Neural-network predictions for materials that may not exist (not calculations)

When SrCaGa4O8 (Imm2, no. 44) is calculated with ML-r²SCAN, the total (electronic + ionic) dielectric constant is 13.8.
When SrAl2As2O7 (R-3c, no. 167) is calculated with ML-r²SCAN, the total (electronic + ionic) dielectric constant is 7.2.